# Surrogate-model predictions for real and hypothetical materials (not simulated directly)

Within ML-r2SCAN, La2PtAg (Amm2) is found to have a Debye temperature TD of 144 K. Within ML-r2SCAN, DyInSi (Imma) is found to have a Debye temperature TD of 279 K. Within ML-r2SCAN, the calcium ruthenium germanide CaRuGe (P4/nmm) is found to have a Debye temperature TD of 335 K. the niobium nickel antimonide NbNiSb (Pnma) was studied in ML-r2SCAN, where its Debye temperature TD equals 332 K.